Crystal, Symmetry, Case, Functional, Result
Ba₁₀Tm₂Cu₂PtO₁₉, "C2/m, No. 12", T = 300 K, ML-r2SCAN, isotopically pure lattice thermal conductivity 2.26 W/(m K)
Y₂WN₄, "Fddd, No. 70", T = 300 K, ML-r2SCAN, isotopically pure lattice thermal conductivity 10.4 W/(m K)
Mg₂Al₃InGe₂N₈, "Pc, No. 7", -, ML-r2SCAN, mean lattice thermal conductivity with one isotope of each element at 300 K by the Boltzmann equation in r2SCAN 60 W/(m K)
CsGeS, "R3m, No. 160", temperature: 300, ML-r²SCAN+D4, mean lattice thermal conductivity with one isotope of each element at 300 K by the Boltzmann equation in r2SCAN 0.77 W/(m K)